# ML estimates for materials that may not exist (not first-principles results)

We ran ML-r2SCAN on the (10-10) surface of TeHg2 (space group P6/mmm) and found that its surface energy is 0.14 J/m².
When a TiRaS3(211) slab (space group P4/m, tetragonal) is calculated with ML-r²SCAN+rVV10, the surface energy is 0.52 J/m².